These calculated values have been blurred a little, so none is exact

- monoclinic HfO2 (P21/c), one N atom in place of a host O atom paired with the Si-on-Hf substitution at nearest-neighbour distance: approximate HSE06 (remark: some electrons of N_O–Si_Hf(-2) may be the host's own; some electrons of N_O–Si_Hf(-3) may be the host's own) (-2/-3) level measured from the valence band maximum 6.08 eV
- ZnS (F-43m), Ga_Zn + V_Zn complex carrying total charge -1, zinc-blende: approximate r2SCAN diffusion barrier (in all three dimensions) 1.73 eV
- wurtzite GaN, complex of aluminum in place of one gallium atom and arsenic substituting for nitrogen: approximate HSE06 stabilization energy of the pair in Al_Ga(0) + As_N(+1) + h⁺ → Al_Ga–As_N(+2) -0.22 eV
- α-Al2O3, V_Al defect in the first coordination shell of substitutional Ca on the Al site: approximate HSE06 (remark: Ca_Al–v_Al(+3) can rearrange into a lower defect; the host may rearrange around Ca_Al–v_Al(+3); Ca_Al–v_Al can rearrange into a lower defect; v_Al(+3) can rearrange into a lower defect; the host may rearrange around v_Al(+3); v_Al can rearrange into a lower defect) binding energy (positive if they attract) (Fermi level at the valence band's top) 0.49 eV
- diamond-cubic Ge (Fd-3m), Ge vacancy paired with a F_i interstitial: approximate HSE06 binding energy (attraction positive) for v_Ge(-1) + F_i(+1) → v_Ge–F_i(0) 1.69 eV
- diamond cubic Si, In in place of one Si atom next to a Si vacancy: approximate HSE06 binding energy of the pair in charge state -2 1.37 eV
- monoclinic ZrO2 (P21/c), substitutional Ga on the Zr site adjacent to the Ge-on-Zr substitution: approximate HSE06 (remark: the host may rearrange around Ga_Zr–Ge_Zr(+1); the host may rearrange around Ga_Zr–Ge_Zr(+2)) +2/+1 level, VBM-referenced 0.33 eV
- diamond, first-neighbour pair formed by substitutional Sn on the C site and one Si atom in place of a host C atom: approximate HSE06 binding energy (positive if they attract) (Si_C(0) + Sn_C(0) → Si_C–Sn_C(0)) -3.55 eV
- wurtzite AlN (P63mc), complex of Sc substituting for Al and substitutional Ti on the Al sublattice: approximate HSE06 energy released by the reaction Sc_Al(0) + Ti_Al(0) → Sc_Al–Ti_Al(0) -0.03 eV
- zircon (ZrSiO4), V_Zr vacancy next to a H_i interstitial: approximate HSE06 (remark: the host may rearrange around v_Zr–H_i(+1); the host may rearrange around v_Zr(0)) binding energy (positive if they attract) (v_Zr(0) + H_i(+1) → v_Zr–H_i(+1)) 1.65 eV
- YOF, Pt_i^+2, rhombohedral: approximate r2SCAN (remark: In r2SCAN the search met a form with two or more host atoms on other elements' sites, 2.5 eV under the path's top; The r2SCAN search in 96 sites also met a path whose top is at only about 2.0 eV) kinetic barrier to long-range diffusion (within the (0 0 1) plane) 3.15 eV
- periclase (MgO), first-neighbour pair formed by F at a site normally held by O and one Ga atom in place of a host Mg atom: approximate HSE06 equilibrium binding energy at the valence band's top -0.75 eV
- zinc-blende GaSb (F-43m), complex of Ga replacing a Sb atom and Si on the Sb site: approximate HSE06 -1/-2 ionization level above the VBM 0.68 eV
- rutile TiO2, interstitial Li in the +1 charge state: approximate r2SCAN (remark: The lowest form's or the saddle's largest moves, in the smaller cell and then in HSE06, add up to over 0.8 Å, so HSE06's value is less sure) migration barrier (along [0 0 1]) 0.18 eV
- HfSiO4 (I41/amd), interstitial Ru atom carrying total charge +1, zircon-type, unpaired electrons: 1: approximate HSE06 (remark: If the spin changes on the way, to 3 unpaired electrons, the barrier in r2SCAN could be as low as 1.05 eV; If the spin changes on the way, to 3 unpaired electrons, the barrier in HSE06 could be as low as 1.08 eV) hopping barrier for long-range diffusion (along [0 0 1]) 1.45 eV
- Hf0.5Zr0.5O2 in hafnia's polar orthorhombic form, with Hf and Zr in alternate (001) planes, complex of magnesium replacing a hafnium atom and substitutional magnesium on the hafnium sublattice: approximate HSE06 (remark: the host may rearrange around Mg_Hf–Mg_Hf(0); the host may rearrange around Mg_Hf(0)) binding energy of the pair in charge state 0 1.72 eV
- fluorite CaF2, Na on the Ca site beside La on the Ca site: approximate HSE06 (remark: the host may rearrange around La_Ca–Na_Ca(-2); the host may rearrange around La_Ca(-1)) fixed-charge binding energy for La_Ca(-1) + Na_Ca(-1) → La_Ca–Na_Ca(-2) -0.31 eV
- β-Ga2O3 (C2/m), extra H atom between lattice sites as a nearest neighbour of In substituting for Ga: approximate HSE06 (remark: at or just beyond a band edge in HSE06) E_C − ε(+1/-1) -0.59 eV
- bixbyite Y2O3, F occupying one O site in the first coordination shell of substitutional Ge on the Y site: approximate HSE06 binding energy of the -2 complex 1.27 eV
- rhombohedral LaAlO3 (R-3c), F on O's site next to interstitial H: approximate HSE06 binding energy of the neutral pair 2.74 eV
- wurtzite ZnO (P63mc), first-neighbour pair formed by S substituting for O and the Zn vacancy: approximate HSE06 (remark: S_O–v_Zn can rearrange into a lower defect) binding energy of the complex formed via S_O(0) + v_Zn(-2) → S_O–v_Zn(-2) 0.77 eV
- β-Si3N4, B_Si substitutional defect immediately neighbouring one Hf atom in place of a host Si atom: approximate HSE06 binding energy for all-neutral constituents 0.11 eV
- zinc-blende CdTe, vacant Te site in the first coordination shell of one H atom in an interstitial position: approximate HSE06 neutral-state association energy 1.28 eV
- WSe2 (P63/mmc), As migration by the interstitial mechanism, bulk 2H, charge 0, unpaired electrons: 1: approximate r2SCAN migration enthalpy (within the (0 0 1) plane) 1.24 eV